Machine-learning estimates, not calculations

| Formula | Space group | Case | Theory | Migration barrier [eV] |
|---|---|---|---|---|
| SiC | P6₃mc, hexagonal | diffusion of silicon-site strontium via silicon vacancies, 4H, q = +2 | surrogate HSE06 hybrid DFT | 5.31 |
| GeO₂ | P4₂/mnm, tetragonal | tungsten diffusing interstitially, rutile, q = +2 | estimated r2SCAN meta-GGA | 2.05 |
| HfO₂ | Pca2₁, orthorhombic | diffusion of hafnium-site cadmium via hafnium vacancies, polar orthorhombic, q = -6 | estimated HSE06 hybrid DFT | 2.41 |
| ZrO₂ | P2₁/c, monoclinic | manganese diffusing interstitially, monoclinic, q = 0 | ML-predicted r2SCAN meta-GGA | 2.49 |
| AlLaO₃ | R3̄c, rhombohedral | hafnium diffusing interstitially, rhombohedral, q = +2 | ML-predicted r2SCAN meta-GGA | 1.63 |